Machine-learning estimates, not calculations

Within surrogate r2SCAN+rVV10, a P63/mmc Co(10-11)/I-42d AgGaTe2(110) junction (remark: this method failed a lab check: work of separation) is found to have a separation work of 1.78 J/m^2. Within surrogate r2SCAN+rVV10, a P21/c Co2Al9(101)/Im-3m Nb(111) junction is found to have a separation work of 4.09 J/m^2. Within surrogate r2SCAN+rVV10, a P4/mcc NbTe4(111)/Pm-3m ThTe(111) junction is found to have a separation work of 2.62 J/m^2. Within surrogate r2SCAN+rVV10, the rock salt-type HfC(110)/AgMg(110) interface (remark: this method has passed no lab check, and failed one on pairs that react) is found to have an ideal work of separation (W_sep) of 2.77 J/m^2. Within surrogate r2SCAN+rVV10, Fm-3m TaC(100) on Pnnm RuSb2(110) (remark: this method failed a lab check: work of separation) is found to have a separation work of 1.09 J/m^2. the α-MoB-type MoB(112)/Ni(001) interface was studied in surrogate r2SCAN+rVV10 (remark: this method has passed no lab check, and failed one on pairs that react), where its ideal work of separation (W_sep) equals 4.69 J/m^2. a Pm-3m NbRh3(111)/P42/mnm MoO2(101) junction was studied in surrogate r2SCAN+rVV10, where its separation work equals 3.38 J/m^2. Within surrogate r2SCAN+rVV10, Fm-3m Co2MnAl(111) on P63/mmc NiSb(10-10) is found to have a separation work of 2.87 J/m^2. a Pbcn Mo2C(010)/Fd-3m Ge(111) junction was studied in surrogate r2SCAN+rVV10 (remark: this method failed a lab check: work of separation), where its separation work equals 2.84 J/m^2. P-3m1 Sc2C(01-11) on Immm LiC(101) was studied in surrogate r2SCAN+rVV10 (remark: this method failed a lab check: work of separation), where its separation work equals 1.46 J/m^2. an I4/mcm Mo5Si3(100)/P63/mmc Ru(10-11) junction was studied in surrogate r2SCAN+rVV10, where its separation work equals 5.06 J/m^2. an Aem2 Ta3S2(010)/C2/c SrGeO3(11-1) junction was studied in surrogate r2SCAN+rVV10 (remark: this method failed a lab check: work of separation), where its separation work equals 0.47 J/m^2. Within surrogate r2SCAN+rVV10, an I-42m Ag2BaGeS4(100)/F-43m GaAs(111)A junction is found to have a separation work of 0.79 J/m^2. Within surrogate r2SCAN+rVV10, a P4/mmm FePt(001)/P63mc GaN(10-10) junction (remark: this method failed a lab check: work of separation) is found to have a separation work of 2.61 J/m^2. Within surrogate r2SCAN+rVV10, a Fm-3m LiBr(100)/I-4 ZnAl2Se4(100) junction is found to have a separation work of 0.18 J/m^2. a Pnma NiGe(011)/P63/mmc WSe2(0001) junction was studied in surrogate r2SCAN+rVV10 (remark: this method failed a lab check: work of separation), where its separation work equals 0.43 J/m^2. I4/mmm TiAl3(001) on P-3m1 CaI2(0001) was studied in surrogate r2SCAN+rVV10 (remark: this method failed a lab check: work of separation), where its separation work equals 0.4 J/m^2. an I4/m Nb4N5(100)/P63/mmc Os(10-11) junction was studied in surrogate r2SCAN+rVV10, where its separation work equals 3.31 J/m^2. Within surrogate r2SCAN+rVV10, a P63mc MoN(11-20)/Fd-3m SrPd2(111) junction is found to have a separation work of 2.54 J/m^2. Within surrogate r2SCAN+rVV10, a C2/m Ni3Sn4(100)/P63mc GaN(11-20) junction (remark: this method failed a lab check: work of separation) is found to have a separation work of 1.86 J/m^2. P63/m Nb3S4(10-10) on P4/mmm MnIr(112) was studied in surrogate r2SCAN+rVV10, where its separation work equals 2.24 J/m^2. a Pnnm Pd2B(110)/P-3m1 Ac2O3(0001) junction was studied in surrogate r2SCAN+rVV10 (remark: this method failed a lab check: work of separation), where its separation work equals 1.5 J/m^2. an I4/mmm Ba4Sb2O(001)/Cmc21 Ca3Ti2O7(100) junction was studied in surrogate r2SCAN+rVV10, where its separation work equals 0.72 J/m^2. Within surrogate r2SCAN+rVV10, a Pm-3m LaMg(110)/Pm-3m LaCd(110) junction is found to have a separation work of 1.86 J/m^2.